Values estimated by a neural network.

Q: What does ML-r2SCAN+rVV10 give for AgGaGe2As4 [I-4]?
A: The predicted E$_{gap}$ is 0.00 eV.

Task: estimate the ML-r2SCAN result for Zr$_{4}$Ta$_{9}$C$_{11}$ [P1].
Answer: predicted E$_{gap}$ 0.00 eV

Task: estimate the ML-r2SCAN result for Sc$_{3}$KO [I4/mcm].
Answer: predicted E$_{gap}$ 0.00 eV

Task: estimate the ML-r2SCAN result for SrAg$_{2}$GeSb [I4mm].
Answer: predicted E$_{gap}$ 0.00 eV

Task: estimate the ML-r2SCAN result for HfIrAuZn [I$\bar{4}$m2].
Answer: predicted E$_{gap}$ 0.00 eV

Task: estimate the ML-r2SCAN result for Be$_{2}$(BO$_{3}$)F [R$\bar{3}$c].
Answer: predicted E$_{gap}$ 6.83 eV

Task: estimate the ML-r2SCAN result for CdCr$_{2}$Se$_{4}$ [C2/m].
Answer: predicted E$_{gap}$ 0.53 eV

Q: What does ML-r2SCAN give for TiV$_{10}$N$_{8}$ [P$\bar{3}$1m]?
A: The predicted E$_{gap}$ is 0.00 eV.

Q: What does ML-r2SCAN give for Cu$_{9}$Sc [P4/mmm]?
A: The predicted E$_{gap}$ is 0.00 eV.

Task: estimate the ML-r2SCAN+rVV10 result for C$_{6}$H$_{3}$O$_{2}$NCl$_{2}$ [P$\bar{1}$].
Answer: predicted E$_{gap}$ 2.23 eV

Q: What does ML-r2SCAN give for Ti12In4Ga8W [P4/mmm]?
A: The predicted E$_{gap}$ is 0.00 eV.

Task: estimate the ML-r2SCAN+rVV10 result for Sr$_{4}$Ni$_{2}$Ag$_{4}$SnBi$_{9}$ [Pmn2$_{1}$].
Answer: predicted E$_{gap}$ 0.00 eV

Q: What does ML-r2SCAN give for Be$_{3}$N [P$\bar{3}$m1]?
A: The predicted E$_{gap}$ is 0.00 eV.

Task: estimate the ML-r2SCAN result for La4Ta2TiP4O23 [I-4m2].
Answer: predicted E$_{gap}$ 3.43 eV

Task: estimate the ML-r2SCAN result for Ba$_{3}$NbFeNi$_{2}$Ag$_{2}$ [P$\bar{3}$m1].
Answer: predicted E$_{gap}$ 0.00 eV

Q: What does ML-r2SCAN give for AgNiCoS$_{4}$ [Imma]?
A: The predicted E$_{gap}$ is 0.00 eV.